{"formula": "Ag3GeTe3", "sg": "R-3, No. 148", "xc": "ML-HSE06 hybrid DFT", "estimated VBM–CBM gap [eV]": 0.80}
{"formula": "Ca4Cu8Ag2Ge4As9", "sg": "P21/m", "xc": "ML-HSE06 hybrid DFT", "estimated VBM–CBM gap [eV]": 0.00}
{"formula": "C10H14N2NiO6", "sg": "P21, No. 4", "xc": "ML-HSE06 hybrid DFT", "estimated VBM–CBM gap [eV]": 4.79}
{"formula": "Co5Zn2O7", "sg": "R-3m, No. 166", "xc": "ML-DD-r2SCANH with spin-orbit coupling", "estimated VBM–CBM gap [eV]": 2.99}
{"formula": "CoTeS2", "sg": "P21/m", "xc": "ML-HSE06 hybrid DFT", "estimated VBM–CBM gap [eV]": 0.00}
{"formula": "CoPd4Ag", "sg": "P4/mmm, No. 123", "xc": "ML-HSE06 hybrid DFT", "estimated VBM–CBM gap [eV]": 0.00}
{"formula": "V2Co2InSb", "sg": "P-4m2, No. 115", "xc": "ML-HSE06 hybrid DFT", "estimated VBM–CBM gap [eV]": 0.95}
{"formula": "NaCdInF6", "sg": "P-31c, No. 163", "xc": "ML-HSE06 hybrid DFT", "estimated VBM–CBM gap [eV]": 6.28}
{"formula": "Na4P2Se6", "sg": "P-1", "xc": "ML-GW (G0W0@r2SCAN)", "estimated VBM–CBM gap [eV]": 3.65}
{"formula": "Cs12Rb4Te3Pt4Se", "sg": "P3", "xc": "ML-HSE06 hybrid DFT", "estimated VBM–CBM gap [eV]": 2.34}
{"formula": "Ba6Bi2TeSe3", "sg": "C2/m, No. 12", "xc": "ML-HSE06 hybrid DFT", "estimated VBM–CBM gap [eV]": 0.68}
{"formula": "CaTi2O5", "sg": "P-1, No. 2", "xc": "ML-G0W0 with spin-orbit coupling", "estimated VBM–CBM gap [eV]": 4.67}
{"formula": "Pb3Ge7O20", "sg": "Cmmm, No. 65", "xc": "ML-HSE06 hybrid DFT", "estimated VBM–CBM gap [eV]": 1.81}
{"formula": "CaYAuTeSe2", "sg": "Cmcm, No. 63", "xc": "ML-HSE06 hybrid DFT", "estimated VBM–CBM gap [eV]": 1.45}
{"formula": "Fe2Co3O12", "sg": "Pmn21", "xc": "ML-HSE06 hybrid DFT", "estimated VBM–CBM gap [eV]": 0.09}
{"formula": "MnN2·4H2O", "sg": "P21/c", "xc": "ML-HSE06 hybrid DFT", "estimated VBM–CBM gap [eV]": 4.60}
{"formula": "SnSbF5", "sg": "Cc, No. 9", "xc": "ML-HSE06 hybrid DFT", "estimated VBM–CBM gap [eV]": 5.02}
{"formula": "C16F17BrN2O4", "sg": "P-1, No. 2", "xc": "ML-HSE06 hybrid DFT", "estimated VBM–CBM gap [eV]": 3.32}
{"formula": "BiSc16In15O48", "sg": "R3, No. 146", "xc": "ML-HSE06 hybrid DFT", "estimated VBM–CBM gap [eV]": 3.80}
{"formula": "UO2(SeO4)", "sg": "P21/c, No. 14", "xc": "ML-HSE06 hybrid DFT", "estimated VBM–CBM gap [eV]": 4.40}
{"formula": "CuAl4S8", "sg": "Pm-3m, No. 221", "xc": "ML-HSE06 hybrid DFT", "estimated VBM–CBM gap [eV]": 0.00}
{"formula": "Ga2Ti2O7", "sg": "P21/c, No. 14", "xc": "ML-HSE06 hybrid DFT", "estimated VBM–CBM gap [eV]": 5.28}
{"formula": "BaSr3In2O6F2", "sg": "Pm", "xc": "ML-HSE06 hybrid DFT", "estimated VBM–CBM gap [eV]": 3.51}
{"formula": "BiFeTeO6", "sg": "P-31c, No. 163", "xc": "ML-HSE06 hybrid DFT", "estimated VBM–CBM gap [eV]": 2.97}
{"formula": "Na8HfSn3I6Br18", "sg": "R-3", "xc": "ML-HSE06 hybrid DFT", "estimated VBM–CBM gap [eV]": 2.28}
{"formula": "Ba3Zr2Te7", "sg": "Fmm2, No. 42", "xc": "ML-HSE06 hybrid DFT", "estimated VBM–CBM gap [eV]": 0.45}
{"formula": "Sn2Te", "sg": "Cmcm, No. 63", "xc": "ML-HSE06 hybrid DFT", "estimated VBM–CBM gap [eV]": 0.00}
{"formula": "Ag2Tl2Te3O", "sg": "C2, No. 5", "xc": "ML-HSE06 hybrid DFT", "estimated VBM–CBM gap [eV]": 0.10}
{"formula": "Cs6Rb2HfSnO8", "sg": "C2, No. 5", "xc": "ML-HSE06 hybrid DFT", "estimated VBM–CBM gap [eV]": 3.78}
{"formula": "Ti12NiAgBi2", "sg": "Amm2, No. 38", "xc": "ML-HSE06 hybrid DFT", "estimated VBM–CBM gap [eV]": 0.00}
{"formula": "Cr10Se3", "sg": "R-3m, No. 166", "xc": "ML-HSE06+D3", "estimated VBM–CBM gap [eV]": 0.00}
{"formula": "Ag3U3Nb2O13", "sg": "P-1, No. 2", "xc": "ML-HSE06 hybrid DFT", "estimated VBM–CBM gap [eV]": 2.16}